formula	theory	remark	valence band offset (KTa0.5Sb0.5O3 relative to CaZrO3) [eV]
KTaxSb1−xO3 (x = 0.5)/CaZrO3 interface (substrate: SrSn0.5Ti0.5O3(001))	an ML model of a dielectric-dependent hybrid + spin-orbit coupling	this method failed a lab check	-0.17